Output of a DFT surrogate (not first-principles results).

With ML-r2SCAN+rVV10 with HSE06 band edges, we obtain for trigonal CaO2H2 (0001)/cubic PbS (100), coincidence cell 2 a valence-band offset (film minus the substrate) of -2.37 eV.